Surrogate-model predictions

Fd-3m LiZn(100) on C2/c Li3TaO4(001)
functional: estimated r²SCAN+rVV10
remark: this method failed a lab check: work of separation
W$_{sep}$: 1.16 J/m^2

tetragonal Y$_{2}$BiO$_{2}$(101) covered by WC-type molybdenum phosphide (10-11)
functional: estimated r²SCAN+rVV10
W$_{sep}$: 1.73 J/m^2